Crystal & Symmetry & Functional & Frequency of the uppermost LO branch as q → 0 [cm⁻¹] \\
\hline
YMg(AsO4)2 & #119 & ML-DFT (r2SCAN) & 932 \\
La3FeHgS7 & #173 & ML-DFT (r2SCAN) & 379 \\
AgYTe2 & #166 & ML-r2SCAN+rVV10 & 189 \\
FeMnO(BO3) & #148 & ML-r2SCAN+U & 1327 \\
Mg2NiP2H2O7 & #14 & ML-r2SCAN+U & 2523 \\
KTmW2O8 & C2/c & ML-DFT (r2SCAN) & 953 \\
Li2CoW2O8 & #2 & ML-r2SCAN+U & 931 \\
Cs4MnMo4O15 & #147 & ML-r2SCAN+U & 952 \\
Sr16BiTe7N5 & #42 & ML-r2SCAN+rVV10 & 419 \\
Cd2GeI6 & #166 & ML-r2SCAN+rVV10 & 166 \\
dicesium trisulfide (Cs2S3) & #36 & ML-r2SCAN+rVV10 & 479 \\
Zr2FeNiSb2 & #160 & ML-DFT (r2SCAN) & 295 \\
MgHg2Zn2Se5 & I-4m2 & ML-r2SCAN+rVV10 & 322 \\
ScAlIn4Ag2Se3S5 & #2 & ML-r2SCAN+rVV10 & 445 \\
Sr2SiO4 & Fddd & ML-DFT (r2SCAN) & 970 \\
Na4ZnP2 & #166 & ML-r2SCAN+rVV10 & 440 \\